Estimates from a network trained on simulations for materials that may not exist.

When hexagonal InGaO$_3$(11-20)/tetragonal Sr$_2$Nb$_5$O$_9$(001) is calculated with ML-r2SCAN+rVV10 (remark: this method failed a lab check), the work of separation is 2.07 J/m².
When MnV2Te4 (C2/m) is calculated with ML-r²SCAN, the bulk modulus is 49.7 GPa.
We ran ML-r2SCAN with HSE06 band edges on a substitutional arsenic impurity at the magnesium site in MgF$_2$ (Pbcn) (remark: further charges may be stable) and found that its transition level above valence band (+1/0) is 6.30 eV.
We ran ML-r2SCAN+rVV10 on La$_3$AsIr$_6$S$_8$ (P23) and found that its shear modulus is 44.3 GPa.